# A fitted model's guesses for materials that may not exist (not calculations)

## Sm₂AgIr₃ (R-3m), neutral Ag-site vacancy, Ag-rich limit
ML-r2SCAN meta-GGA results
E_form: 1.05 eV

## Cd₁₁In₆O₃ (I4/mcm), neutral In-site vacancy, In-rich limit
ML-r2SCAN meta-GGA results
E_form: 0.35 eV

## GaSrO₂ (R-3m), neutral O-site vacancy, O-rich limit
ML-r2SCAN meta-GGA results
E_form: 4.48 eV

## CaAu₂Sn (Fm-3m), neutral Ca-site vacancy, Ca-rich limit
ML-r2SCAN meta-GGA results
E_form: 2.29 eV

## CoTi₄Se₈ (C2/m), neutral Se-site vacancy, Se-rich limit
ML-r2SCAN meta-GGA results
E_form: 2.59 eV

## Hf₇TiO₁₆ (P1), neutral Ti-site vacancy, Ti-rich limit
ML-r2SCAN meta-GGA results
E_form: 14.39 eV

## La18ZrGa4Au5 (Pmmn), neutral Zr vacancy, Zr-rich
ML-r2SCAN meta-GGA results
E_form: 0.90 eV

## FeScTaO₅ (C2), neutral O-site vacancy, O-rich limit
ML-r2SCAN meta-GGA results
E_form: 5.93 eV

## BiGeTe₂ (R-3m), neutral Ge-site vacancy, Ge-rich limit
ML-r²SCAN+rVV10 results
E_form: -0.73 eV

## Y₃RhTe (P2₁/m), neutral Te-site vacancy, Te-rich limit
ML-r2SCAN meta-GGA results
E_form: 4.09 eV

## CsBeCl₃ (C2/m), neutral Cl-site vacancy, Cl-rich limit
ML-r²SCAN+rVV10 results
E_form: 4.62 eV

## Ag4HgSi2S7 (Cc), neutral Ag vacancy, Ag-rich
ML-r2SCAN meta-GGA results
E_form: 0.74 eV

## Hg₅Te₄S (R3m), neutral Hg-site vacancy, Hg-rich limit
ML-r²SCAN+rVV10 results
E_form: 1.02 eV

## SiO2 (Pa-3), neutral O vacancy, O-rich
ML-r2SCAN meta-GGA results
E_form: 5.99 eV

## MnGe₂S₄ (R-3m), neutral Ge-site vacancy, Ge-rich limit
ML-r2SCAN meta-GGA results
E_form: 1.06 eV

## La₂TiPt₄Ga₃ (P-4m2), neutral Ga-site vacancy, Ga-rich limit
ML-r2SCAN meta-GGA results
E_form: 1.89 eV

## YCu4Zn2 (I4/mmm), neutral Y vacancy, Y-rich
ML-r2SCAN meta-GGA results
E_form: 2.73 eV

## Si₆H₈CuO₄ (C2/c), neutral O-site vacancy, O-rich limit
ML-r²SCAN+rVV10 results
E_form: 4.83 eV

## Mn7Ta8O24 (P-3m1), neutral O vacancy, O-rich
ML-r2SCAN meta-GGA results
E_form: 5.10 eV

## BaPdZn₃ (I4mm), neutral Zn-site vacancy, Zn-rich limit
ML-r2SCAN meta-GGA results
E_form: 0.71 eV

## BaSb₂ (P6₃/mmc), neutral Ba-site vacancy, Ba-rich limit
ML-r2SCAN meta-GGA results
E_form: 3.51 eV

## RbWO₃ (Pn-3), neutral O-site vacancy, O-rich limit
ML-r2SCAN meta-GGA results
E_form: 5.74 eV

## ZrIrIn (P-62m), neutral Zr-site vacancy, Zr-rich limit
ML-r2SCAN meta-GGA results
E_form: 3.63 eV

## SrYNpO₆ (P-31c), neutral O-site vacancy, O-rich limit
ML-r2SCAN meta-GGA results
E_form: 2.53 eV